Approximate values: calculated results with some random noise added.

The table lists the approximate hybrid DFT (HSE06) energy of the highest saddle point for an impurity jump for As migration by the vacancy mechanism in SiC (P63mc, 4H, on Si's site, paired with a vacancy of Si, charge -2, unpaired electrons: 1) as about 2.98 eV.
For Ti-vacancy-assisted migration of Ti-site Al in anatase TiO2 (charge state -5) (remark: The guest and the vacancy have formal charges of one sign, so they may repel, and be kept together only by the definition), the energy of the highest saddle point for an impurity jump expected from approximate hybrid DFT (HSE06) is 3.18 eV.
Note on Ni-vacancy-assisted migration of Ni-site Ag in orthorhombic NiSi: energy of the highest saddle point for an impurity jump with approximate DFT (r2SCAN) is 1.21 eV.
At the approximate hybrid DFT (HSE06) level, the energy of the highest saddle point for an impurity jump for Sc migration by the vacancy mechanism in TiO2 (I41/amd, anatase, on Ti's site, paired with a vacancy of Ti, charge -5) (remark: The guest and the vacancy have formal charges of one sign, so they may repel, and be kept together only by the definition) is 2.7 eV.
